Estimated by a model fitted to DFT

| compound | symmetry | case | method | remark | result |
|---|---|---|---|---|---|
| baddeleyite-type hafnium oxide | - | aluminum incorporated on the hafnium sublattice neighboring a hafnium vacancy defect | ML-predicted HSE06 hybrid DFT | shallow levels aren't counted | transition level below conduction band (-3/-5) 3.23 eV |
| C | Fd-3m | interstitial F next to interstitial F | ML-estimated HSE06 hybrid DFT | - | binding energy (positive if they attract) (F_i(-1) + F_i(-1) → F_i–F_i(-2)) -0.9 eV |